Estimates from a network trained on simulations for known or invented materials

ML-r2SCAN run on Mg10Zn3MoO16 (Pmn21), at 300 K finished: κ_lat without phonon-isotope scattering = 8.8 W m-1 K-1
ML-r²SCAN+rVV10 run on orthorhombic LaLuO3 (Pnma, #62) finished: estimated E_g = 4.93 eV
ML-r2SCAN run on ZrIr2 on AlAs(001) finished: interface energy = 0.81 J/m2
ML-r2SCAN run on Ta2O5-Al2O3-La2O3-SiO2 glass (24.5 mol% Al2O3, 8.8 mol% La2O3 and 3.9 mol% SiO2, balance Ta2O5) (remark: a learned potential made the glass) finished: estimated bandgap energy with band tails included = 3.76 eV
ML-r2SCAN run on cubic Se2Ti (Fd-3m, #227), (1 0 0) surface plane finished: specific surface energy = 0.37 J/m2
ML-r2SCAN run on amorphous Co56P30Ba14 oxide (remark: a learned potential made the glass) finished: static dielectric constant = 10.1
ML-r²SCAN+rVV10 with HSE06 band edges run on rhombohedral CsKRh2S2Se2 (R3m, #160), N incorporated on the S sublattice, growth conditions most conducive to defect formation (remark: further charges may be stable) finished: midgap formation energy = 2.92 eV
ML-r2SCAN run on Sc6Co2Zn (Immm) finished: formation enthalpy = -0.20 eV per atom